formula; method; remark; Young's modulus [GPa]
amorphous Hf0.4Si0.35Ta0.25O2.125; ML-r²SCAN+rVV10; a learned potential made the glass; 91